a-Y<sub>0.9</sub>Al<sub>0.1</sub>O<sub>1.5</sub>/SiGe<sub>3</sub> heterojunction | ML-r2SCAN with hybrid band edges (remark: a learned potential made the glass; this method failed a lab check) | conduction band step from SiGe<sub>3</sub> to Y<sub>0.9</sub>Al<sub>0.1</sub>O<sub>1.5</sub>: 2.3 eV
Ba<sub>2</sub>PdAg<sub>3</sub>Sc<sub>4</sub> (#115) | ML-DFT (r2SCAN) | formation energy: -0.2 eV per atom
Sc<sub>2</sub>TeS<sub>2</sub> (#70), carriers: holes | ML-HSE06 with spin-orbit coupling where it matters, averaged at 300 K, over all directions | average effective mass of holes with the HSE06 hybrid functional: 0.4 m₀
Li<sub>2</sub>MnP<sub>2</sub>(0001) (#164) | ML-DFT (r2SCAN) | surface energy: 0.3 J m-2
cubic HfRu(110) on orthorhombic RbO(011) | ML-r2SCAN+rVV10 with HSE06 band edges (remark: this method failed a lab check) | n-type SBH: 2.6 eV
Mg<sub>3</sub>(BO<sub>3</sub>)As (#194), O-site N, in the growth limit that most favours this defect | ML-r2SCAN with HSE06 band edges (remark: further charges may be stable) | formation energy with the Fermi level at midgap: 1.0 eV
LiSrTiF<sub>6</sub> (#9) | ML-r2SCAN+U and HSE06 | clamped-ion dielectric permittivity ε(∞): 2.1
Mn<sub>2</sub>VSi (#139) | ML-DFT (r2SCAN) | ω<sub>p</sub>: 3.5 eV
PrP<sub>3</sub>O<sub>9</sub>·3H<sub>2</sub>O(0001) (#174), from the bulk band edges | ML-DFT (r2SCAN) (remark: 4f levels left out) | ionization potential: 7.4 eV
glassy Pb<sub>0.57</sub>Al<sub>0.28</sub>W<sub>0.15</sub>O<sub>1.44</sub> | ML-r2SCAN+rVV10 (remark: a learned potential made the glass) | Young's modulus E: 39 GPa
Fm-3m RbBr(110) on P63/m Ca5P3O12F(11-20) | ML-r2SCAN+rVV10 with HSE06 band edges | valence band step from Ca<sub>5</sub>P<sub>3</sub>O<sub>12</sub>F to RbBr: 0.8 eV
CoTaRh (#63) | ML-DFT (r2SCAN) | G: 81 GPa